Estimates, from a fitted model

# ML-estimated highest phonon frequency [cm⁻¹]; ML-estimated melting point [K]; ML-estimated formation enthalpy [eV/atom]; ML-estimated shear modulus [GPa]
NaV7Fe6O24, 810, 1500, -2.17, 66
Al3 Gd1 N3 O21 Y5, 1300, 1600, -2.91, 59
PbH₂CClO₃ (space group C2/m, #12), 3100, 710, -1.16, 15.0
Fe5 Mn1 O8, 650, 1700, -1.75, 59
Zn₀.₈Hg₁.₂GeN₂, 720, 1000, 0.10, 48.0
K3 S8 Ta1, 480, 960, -1.02, 10.6
Fe1 Hg3 Na3 O9 Te1, 680, 1000, -1.27, 27.0
manganese tellurite, 720, 1200, -1.54, 28.6
Rb4Cr4Al2ZnO18, 980, 1100, -2.18, 20.7
Co2O3, 670, 1800, -1.27, 113
P₁.₃Fe₀.₇O₃, 1200, 1000, -2.07, 32.2
CaCu3Nb2O9, 840, 1600, -2.17, 49.1
K2NaGa0.96Cr0.04F6, 550, 1200, -3.10, 28.1
Br6 Cu2 Te1, 220, 590, -0.51, 8.4
CuN, 880, 910, 0.50, 28.7
Ir1 K1 O8 S2, 1200, 970, -1.49, 25.3